Estimates, from a fitted model

For each compound: ML-estimated static dielectric constant; ML-estimated linear expansion coefficient [10⁻⁶ K⁻¹]; ML-estimated modulus of elasticity [GPa]
LiBCO4 5.1, 21.8, 80
CuBr1.5I0.5 7.0, 26.8, 19.7
K2CuSiO4 (Fm-3m) 6.5, 14.6, 64
Ca4YbBi3O10 19.1, 10.1, 99
Cs3LiAuF7 5.9, 30.8, 29.9
BeAs2H8S10 6.2, 23.0, 18.6
ScLa3O6 20.2, 9.5, 148
Sr2Si2NiO7 8.4, 10.3, 120